According to ML-r2SCAN meta-GGA, a neutral Ga vacancy in GaBAs2 (I-42d, tetragonal) (in the gallium-rich limit) has a defect formation energy of 3.39 eV.

According to ML-r2SCAN meta-GGA, YPd6Ga4 (P-6m2) has a plasma frequency of 3.86 eV.

According to ML-r2SCAN meta-GGA, the (1 0 0) surface plane of AgCsGeSe3 (P2221, orthorhombic) has an ionization energy of 4.61 eV.

At the ML-r2SCAN meta-GGA level, the (1 0 0) surface plane of Ir2TaMg2 (I4/mmm, tetragonal) shows a work function of 3.87 eV.

At the ML-r²SCAN+rVV10 level, Fm-3m Al(100) on R-3m RbYS2(10-14) (remark: this method failed a lab check) shows a work of separation of 0.60 J/m².

According to ML-HSE06 hybrid DFT, Sn6Cu6Mg13Ca2Ba3 (P4mm, tetragonal) has a predicted band gap of 0.00 eV.

At the ML-r²SCAN+rVV10 level, Bi5Ca8Te (I-4, tetragonal) shows a plasma frequency of 1.62 eV.

At the ML-r2SCAN meta-GGA level, Sb12GeO20 (I23) (remark: without LO-TO splitting) shows a top optical phonon of 753 cm-1.